Properties predicted by machine learning (not first-principles results)

crystal	space group	method	refractive-index anisotropy at 589 nm
CdGeBr4	C2/m	ML-r2SCAN+rVV10 shifted to the HSE06 gap	0.090
Cu2FeSrO4	P-3m1	ML-r2SCAN+U shifted to the HSE06 gap	0.64
AgGaWO6	C2/c	ML-r2SCAN shifted to the HSE06 gap	1.39
Cs2O	P-3m1	ML-r2SCAN shifted to the HSE06 gap	0.045
KAgYCl5	C2/c	ML-r2SCAN+rVV10 shifted to the HSE06 gap	0.034
BiAlWO6	P3	ML-r2SCAN shifted to the HSE06 gap	0.041
K14GePd7S15	Cmc21	ML-r2SCAN shifted to the HSE06 gap	0.54
CuTlF5	Immm	ML-r2SCAN shifted to the HSE06 gap	0.094